In place of calculations or measurements, all entries below give a machine-learned model's estimate of what the named method would yield. Some random noise has been added.

Within ML-predicted r2SCAN, the energy of segregation (dopant at the optimal interface site minus dopant in the semiconductor) for the Hf5Ga3/SiGe(110) heterointerface hosting an interstitial Mn atom (remark: an idealized interface) comes to -3.5 eV.
For an interstitial C atom placed at the RhIn-on-Si(001) interface (remark: an idealized interface), ML-predicted r2SCAN gives the segregation energy (energy change on moving the dopant from inside the semiconductor to its most stable interface site) as -1.7 eV.
ML-predicted r2SCAN predicts the interface segregation energy (referenced to the dopant inside the semiconductor, negative if the best interface site attracts it) for one Ru atom in an interstitial position at the interface between PdGe and Ge(111) (remark: an idealized interface) to be -2.16 eV.
With the ML-predicted r2SCAN functional, the interface segregation energy (lowest-energy interface site minus semiconductor bulk site) for an interface between ErS and Si(111) containing one Ag atom in an interstitial position (remark: an idealized interface) works out to -3.0 eV.
For the Ni5Ga3 (relaxed from COD 1523251)/Si(111) interface with an extra Ag atom between lattice sites (remark: an idealized interface), ML-predicted r2SCAN gives the segregation energy as about -2.4 eV.
For reference, the ML-predicted r2SCAN interfacial dopant segregation energy for interstitial H sitting between the a-Ca0.8Ge0.2O1.2 film and the SiGe(001) surface (remark: an idealized interface; a learned potential made the glass) is -1.1 eV.
ML-predicted r2SCAN segregation energy per dopant atom for a single Zn interstitial at an interface site in the Mo3Ge/Si(001) stack (remark: an idealized interface): -2.8 eV.
Next is a single Te atom replacing Si at the interface of PdSn3 (relaxed from COD 1536193) on SiGe(001) (remark: an idealized interface), where ML-predicted r2SCAN puts the interface segregation energy (lowest-energy interface site minus semiconductor bulk site) at about -1.81 eV.
The entry for N occupying one Si site at the boundary between Si(111) and a film of MoAl5 (relaxed from COD 1522874) (remark: an idealized interface) records the ML-predicted r2SCAN dopant segregation energy (positive if the dopant prefers the semiconductor interior to every interface site) as -1.5 eV.
The predicted solute segregation energy (energy with the dopant at its preferred interface site less that with it in the semiconductor) for interstitial W sitting between the a-Ca0.8Ge0.2O1.2 film and the SiGe(001) surface (remark: an idealized interface; a learned potential made the glass), using ML-predicted r2SCAN, is -0.1 eV.
Applied to the Se_Si substitutional defect at the buried interface of YPt2-covered Si(001) (remark: an idealized interface), ML-predicted r2SCAN gives the segregation energy (dopant energy at the best interface site minus that inside the semiconductor) as -2.0 eV.
